# Learned estimates of DFT results for possibly hypothetical materials (not first-principles results)

## KTl$_{2}$Zn$_{2}$F$_{7}$ (I4/mmm)
ML-DFT-r2SCAN results
remark: without LO-TO splitting
ω$_{max}$(Γ): 427 cm⁻¹

## YPtSn$_{3}$ (I4mm)
ML-DFT-r2SCAN results
remark: without LO-TO splitting
ω$_{max}$(Γ): 207 cm⁻¹

## BaNa$_{5}$LaAlSbO$_{9}$ (P2$_{1}$/c)
ML-DFT-r2SCAN results
remark: without LO-TO splitting
ω$_{max}$(Γ): 751 cm⁻¹

## Mg$_{4}$BeSiPO$_{10}$ (P$\bar{4}$m2)
ML-DFT-r2SCAN results
remark: without LO-TO splitting
ω$_{max}$(Γ): 1123 cm⁻¹